Estimates, from a fitted model

ML-estimated lattice constant a [Angstrom]:
trigonal Cr1 Cs1 F6 Mn1 (#150) = 9.6
cubic Co21 In6 Sb2 (#225) = 5.60
cubic C1 Cd1 Pt3 (#221) = 3.96
K2NaNdCl6 (Fm-3m) = 10.4
hexagonal In1 Ni1 S7 Yb3 (#173) = 9.9
tetragonal Al2 Ca1 Ni4 (#140) = 7.6
cubic Ca1 Li10 Sn12 (#217) = 9.4
tetragonal K8 Sn1 Tl10 (#126) = 10.3
cubic MnCo1.8Fe0.2O4 (#227) = 8.3
cubic Cd1 Mn1 S6 Sr1 W1 (#225) = 9.4
trigonal potassium lutetium tetrafluoride (#145) = 6.8
cubic B1 Cu1 N4 Zr4 (#215) = 4.99
cubic Fe1 P6 Pd1 (#204) = 8.2
NdAl3(ScO3)4 (R32) = 8.5
cubic Ge1 Pd1 Re1 (#216) = 6.6
tetragonal Ce1 Fe2 Si2 (#139) = 3.99